Crystal; Space group; Functional; Ionization potential [eV]
(100)-oriented BiCaNaO₆U surface; Pna2₁; ML-r2SCAN meta-GGA; 5.65